Estimates, from a fitted model

For each compound: ML-estimated bandgap [eV]; ML-estimated high-frequency dielectric constant; ML-estimated enthalpy of formation from the elements [eV/atom]; ML-estimated Debye temperature [K]
RbPb0.51Te0.49Br3 (Pnma) is 1.93 4.33 -1.2 126
RbTiAs0.08P0.92O5 is 3.33 3.38 -2.8 486
Ag2CdSnTe4 is 0.70 10.1 -0.23 156
SbI3O is 1.42 6.6 -0.52 118
Ba2YbNO6 is 3.34 3.70 -2.6 328
Er3Te3N is 1.25 8.3 -1.6 194
Cs2ZnHgSbAs is 0.53 9.7 -0.45 155
Ba3Sm2B2P6S24 is 3.27 4.89 -1.1 247